Calculated results with some random noise added

When the Va_O-Va_Zr associate in ordered Hf₀.₅Zr₀.₅O₂ in Pc (chemically ordered alloy) is calculated with approximate HSE06 (remark: v_Zr can rearrange into a lower defect), the binding energy (positive if they attract) (v_O(+2) + v_Zr(-4) → v_O–v_Zr(-2)) is 2.88 eV.

We ran approximate HSE06 on the F_O-Si_La associate in hexagonal La₂O₃ (remark: a level of F_O(0) may be missing) and found that its binding energy (positive if they attract) (between neutral defects) is 0.6 eV.

When a vacancy of Al next to a vacancy of O in rhombohedral LaAlO3 in R-3c is calculated with approximate HSE06 (remark: the host may rearrange around v_Al–v_O(+3); the host may rearrange around v_Al(+2); a lower state of v_Al(+2) may be missing), the binding energy (positive if they attract) (Fermi level at the valence band's top) is 0.85 eV.

We ran approximate HSE06 on the Va_O-Hᵢ associate in rutile GeO₂ in P4₂/mnm (remark: the atom fills the vacancy) and found that its binding energy (positive if they attract) (between neutral defects) is 1.53 eV.

When the Zn_Ga-Liᵢ associate in GaN is calculated with approximate HSE06, the binding energy (positive if they attract) (Zn_Ga(-1) + Li_i(+1) → Zn_Ga–Li_i(0)) is 0.99 eV.

When Bi on Ge's site next to interstitial O in diamond-cubic Ge in Fd-3m is calculated with approximate HSE06, the binding energy (positive if they attract) (between neutral defects) is 0.41 eV.

We ran approximate HSE06 on the C_Si-Oᵢ associate in beta-Si₃N₄ (remark: C_Si–O_i(0) can rearrange into a lower defect; C_Si–O_i can rearrange into a lower defect) and found that its binding energy (positive if they attract) (C_Si(0) + O_i(0) → C_Si–O_i(0)) is 1.48 eV.

We ran approximate HSE06 on the Ge_Si-Mg_Si associate in 4H-SiC and found that its binding energy (positive if they attract) (between neutral defects) is -0.01 eV.

We ran approximate HSE06 on the La_Hf-Hᵢ associate in ferroelectric orthorhombic HfO₂ and found that its binding energy (positive if they attract) (La_Hf(0) + H_i(+1) → La_Hf–H_i(+1)) is 0.2 eV.

We ran approximate HSE06 on N on O's site next to a vacancy of Mg in MgO in Fm-3m (remark: N_O–v_Mg can rearrange into a lower defect) and found that its binding energy (positive if they attract) (between neutral defects) is 1.76 eV.

When the Al_Zn-Mg_Zn associate in ZnO is calculated with approximate HSE06, the binding energy (positive if they attract) (Al_Zn(+1) + Mg_Zn(0) → Al_Zn–Mg_Zn(+1)) is 0.49 eV.

We ran approximate HSE06 on O on S's site next to Re on Mo's site in 2H-MoS2 in P63/mmc (remark: the donor level of Re_Mo is probably too deep) and found that its binding energy (positive if they attract) (O_S(0) + Re_Mo(+1) → O_S–Re_Mo(+1)) is 0.33 eV.

We ran approximate HSE06 on the Be_Ga-Be_Ga associate in GaSb and found that its binding energy (positive if they attract) (between neutral defects) is 0.07 eV.

When the Va_O-Hᵢ associate in alpha-quartz SiO₂ in P3₂21 is calculated with approximate HSE06, the binding energy (positive if they attract) (v_O(0) + H_i(+1) → v_O–H_i(+1)) is 0.99 eV.

We ran approximate HSE06 on Ca on Ga's site next to interstitial Ga in β-Ga2O3 in C2/m and found that its binding energy (positive if they attract) (Fermi level at the conduction band's bottom) is 0.77 eV.

We ran approximate HSE06 on Zn on Ga's site next to a vacancy of In in InGaZnO4 in P2/m (an ordered alloy) (remark: Zn_Ga–v_In(0) can rearrange into a lower defect; the host may rearrange around Zn_Ga–v_In(0); Zn_Ga–v_In can rearrange into a lower defect; the host may rearrange around v_In(0)) and found that its binding energy (positive if they attract) (between neutral defects) is 0.39 eV.

We ran approximate HSE06 on the N_Si-Fᵢ associate in Si and found that its binding energy (positive if they attract) (N_Si(-1) + F_i(+1) → N_Si–F_i(0)) is 2.39 eV.

When the Ca_Al-Ca_Al associate in alpha-Al₂O₃ in R3̄c is calculated with approximate HSE06 (remark: the host may rearrange around Ca_Al–Ca_Al(+2)), the binding energy (positive if they attract) (Ca_Al(+1) + Ca_Al(+1) → Ca_Al–Ca_Al(+2)) is 0.5 eV.

When the C_Si-C_Si associate in zinc blende Si₀.₅Ge₀.₅ in F4̄3m (chemically ordered alloy) is calculated with approximate HSE06 (remark: C_Si–C_Si can rearrange into a lower defect; C_Si(0) can rearrange into a lower defect), the binding energy (positive if they attract) (C_Si(0) + C_Si(0) → C_Si–C_Si(0)) is -0.23 eV.

When the C_As-C_As associate in AlAs is calculated with approximate HSE06, the binding energy (positive if they attract) (C_As(-1) + C_As(-1) → C_As–C_As(-2)) is -0.69 eV.

We ran approximate HSE06 on the C_As-C_As associate in GaAs and found that its binding energy (positive if they attract) (Fermi level at the conduction band's bottom) is -0.68 eV.

When the Al_Zr-Ge_Zr associate in monoclinic ZrO₂ is calculated with approximate HSE06, the binding energy (positive if they attract) (Al_Zr(0) + Ge_Zr(0) → Al_Zr–Ge_Zr(0)) is 0.65 eV.

When the Al_Si-Hᵢ associate in ZrSiO₄ in I4₁/amd is calculated with approximate HSE06, the binding energy (positive if they attract) (between neutral defects) is 6.03 eV.

When the S_N-Si_B associate in c-BN is calculated with approximate HSE06, the binding energy (positive if they attract) (S_N(+1) + Si_B(0) → S_N–Si_B(+1)) is -0.78 eV.

We ran approximate HSE06 on the Ga_Al-Li_Al associate in AlN and found that its binding energy (positive if they attract) (between neutral defects) is 0.47 eV.

We ran approximate HSE06 on the Mg_Sc-Zr_Sc associate in cubic Sc₂O₃ and found that its binding energy (positive if they attract) (Fermi level at the conduction band's bottom) is -0.26 eV.

When the N_O-Y_Sn associate in alpha-SnO in P4/nmm is calculated with approximate HSE06 (remark: N_O–Y_Sn(0) has rearranged away from the named sites), the binding energy (positive if they attract) (Fermi level at the conduction band's bottom) is -0.18 eV.

We ran approximate HSE06 on the Hf_In-W_In associate in bixbyite In₂O₃ (remark: Hf_In–W_In(+4) may not be converged) and found that its binding energy (positive if they attract) (Hf_In(+1) + W_In(+3) → Hf_In–W_In(+4)) is -0.84 eV.